Estimated by a model fitted to DFT

The Ba_Zr-Sc_Zr complex in monoclinic ZrO2 [P21/c] was studied in ML-estimated HSE06 (remark: shallow levels aren't counted), where its 0/-1 charge-state transition energy above the VBM equals 0.91 eV.

Within ML-HSE06, the Ba_Ga-V_Ga pair in ZB GaAs (remark: shallow levels aren't counted) is found to have a ε(-2/-3) above the valence band maximum of 1.05 eV.

The C_O-In_Al pair in alpha-Al2O3 [R-3c] was studied in ML-predicted HSE06 (remark: shallow levels aren't counted), where its energy of the +6/+4 transition above the valence band top equals 0.92 eV.

The first-neighbour pair formed by Cl occupying one S site and the Mn_i defect in 2H-WS2 was studied in ML-HSE06 (remark: shallow levels aren't counted), where its +1/0 thermodynamic level (from VBM) equals 0.99 eV.

Within ML-HSE06, N at an interstitial site adjacent to the Mo-on-C substitution in 4H-SiC (remark: shallow levels aren't counted) is found to have a transition level above valence band (+3/+2) of 0.05 eV.

Within ML-predicted HSE06, As on the O sublattice and the La-on-Hf substitution side by side in polar orthorhombic HfO2 (remark: shallow levels aren't counted) is found to have a +6/+4 level, VBM-referenced of 1.16 eV.

A nearest-neighbor pair of substitutional C on the Si sublattice and C at a Si site in beta-Si3N4 was studied in ML-HSE06 (remark: shallow levels aren't counted), where its -2/-4 level, VBM-referenced equals 4.86 eV.

Sc on Zn's site next to interstitial H in zinc-blende ZnSe was studied in ML-predicted HSE06 (remark: shallow levels aren't counted), where its location of ε(+2/0) above the valence band edge equals 1.15 eV.

The S_O substitutional defect next to one Re atom in place of a host Mg atom in rock-salt MgO was studied in ML-predicted HSE06 (remark: shallow levels aren't counted), where its ε(-1/-2) referenced to the valence band edge equals 6.48 eV.

A single Be atom replacing Si directly beside the S_O substitutional defect in alpha-quartz SiO2 [P3221] was studied in estimated HSE06 (remark: shallow levels aren't counted), where its ε(0/-1) − E_V equals 3.97 eV.

A Hf_Al substitution next to Sn on the Al site in wurtzite AlN was studied in estimated HSE06 (remark: shallow levels aren't counted), where its transition level above valence band (-1/-2) equals 5.39 eV.

Within ML-HSE06, Zr on the Ga sublattice as a nearest neighbour of the Mg-on-Ga substitution in zinc-blende GaP (remark: shallow levels aren't counted) is found to have a transition level above valence band (0/-1) of 2.14 eV.

The S_O-Zn_Ge complex in quartz-type GeO2 was studied in estimated HSE06 (remark: shallow levels aren't counted), where its +2/+1 charge-state transition energy above the VBM equals 2.1 eV.

Within ML-HSE06, B on Ga's site next to Li on Ga's site in beta-Ga2O3 [C2/m] (remark: shallow levels aren't counted) is found to have a ε(+2/+1) − E_V of 0.55 eV.

Within ML-HSE06, the Se_O-Fe_i pair in wurtzite BeO [P63mc] (remark: shallow levels aren't counted) is found to have a transition level above valence band (0/-2) of 8.31 eV.

Within surrogate HSE06, the B-on-Mo substitution paired with one La atom in place of a host Mo atom at nearest-neighbour distance in molybdenite (MoS2) [P63/mmc] (remark: shallow levels aren't counted) is found to have an energy of the -1/-2 transition above the valence band top of 0.81 eV.